Machine-learning estimates, not calculations

compound  theory  interfacial work of separation [J/m²]
Sr2Ru3O10(10-1) (C2/m) deposited on VRh3(100) (Pm-3m)  ML-r²SCAN+rVV10  4.2
Pmmn TaNi3(001) on Fm-3m Al(111)  ML-r²SCAN+rVV10  4.2
Nb3Te4(10-10) (P63/m) deposited on Au(110) (Fm-3m)  ML-r²SCAN+rVV10  1.5
Fm-3m Xe(110) on Pbca PdSe2(001)  ML-r²SCAN+rVV10  0.2